# Output of a DFT surrogate for possibly hypothetical materials

- orthorhombic In2Zn2GeN10 (space group Cmc21, No. 36): ML-r2SCAN+rVV10 hole mass 2.21 m_e
- monoclinic Ga2ZnS6 (space group C2/m, No. 12): ML-r2SCAN+U hole mass 1.06 m_e
- monoclinic CuCaAs2O7 (space group P21/c, No. 14): ML-r2SCAN meta-GGA hole mass 16.6 m_e
- Er2Sb2Te2S7 (space group Cmce): ML-HSE06 with spin-orbit coupling where it matters, averaged at 300 K, over all directions mean hole mass in HSE06 0.48 mₑ
- rhombohedral NdRbSe2 (space group R-3m, No. 166): ML-r2SCAN+rVV10 hole mass 0.79 m_e
- C14H16S4 (space group P-1): ML-r2SCAN+rVV10 hole mass 3.9 m_e
- monoclinic Cs2UO14N4 (space group P21/c, No. 14): ML-r2SCAN+rVV10 hole mass 36 m_e
- tetragonal AsTeSb (space group I41/a, No. 88): ML-r2SCAN+rVV10 hole mass 0.55 m_e
- orthorhombic Mn3Sc4PSe8S (space group Pnma, No. 62): ML-r2SCAN meta-GGA hole mass 1.41 m_e
- monoclinic KNbP2O8 (space group C2/c, No. 15): ML-r2SCAN meta-GGA hole mass 7.1 m_e
- triclinic RbCsSb2Se2S2 (space group P-1, No. 2): ML-r2SCAN+rVV10 hole mass 3.04 m_e
- monoclinic NbGaSr2O6 (space group P21/c, No. 14): ML-r2SCAN meta-GGA hole mass 2.52 m_e
- AsNbO5 (space group Cc): ML-r2SCAN meta-GGA hole mass 3.8 m_e
- monoclinic C4H8Br2N4Zn (space group P21/c, No. 14): ML-r2SCAN+rVV10 hole mass 6.5 m_e
- LuV3O8 (space group P1): ML-r2SCAN+U hole mass 6.9 m_e
- monoclinic HgTl2F8 (space group C2/m, No. 12): ML-r2SCAN+rVV10 hole mass 3.13 m_e
- trigonal Sc2Ge4SeS10 (space group P31m, No. 157): ML-r2SCAN+rVV10 hole mass 1.38 m_e
- orthorhombic LiBC2O4F2 (space group Cmcm, No. 63): ML-r2SCAN meta-GGA hole mass 6.3 m_e
- monoclinic NbCd2HoO6 (space group P21, No. 4): ML-r2SCAN meta-GGA hole mass 4.1 m_e
- cubic Sr2BTaO6 (space group Fm-3m, No. 225): ML-r2SCAN meta-GGA hole mass 1.72 m_e
- Cu2HgBr4 (space group P-42m): ML-r2SCAN+rVV10 hole mass 2.15 m_e
- monoclinic Sr3K4F10 (space group C2/c, No. 15): ML-r2SCAN meta-GGA hole mass 17.4 m_e
- tetragonal CdBaF4 (space group I41/a, No. 88): ML-r2SCAN meta-GGA hole mass 8.5 m_e
- triclinic CuLiSi12B12C9 (space group P1, No. 1): ML-r2SCAN meta-GGA hole mass 0.66 m_e
- Li3MnAl3O7 (space group P21): ML-r2SCAN+U hole mass 20.8 m_e
- monoclinic TiKNaSe3 (space group C2/m, No. 12): ML-r2SCAN+rVV10 hole mass 1.34 m_e
- monoclinic PuKCl5 (space group C2/c, No. 15): ML-r2SCAN+rVV10 hole mass 6.7 m_e
- trigonal VScNaCl6 (space group P-31c, No. 163): ML-r2SCAN+U+rVV10 hole mass 26.5 m_e
- Hf5HN7 (space group P21/c): ML-r2SCAN+rVV10 hole mass 1.29 m_e
- V2F7 (space group Imma): ML-r2SCAN meta-GGA hole mass 14.5 m_e
- monoclinic NiLaPoO6 (space group C2, No. 5): ML-r2SCAN+U hole mass 5.4 m_e
- KIrF6 (space group R-3): ML-r2SCAN meta-GGA hole mass 24.5 m_e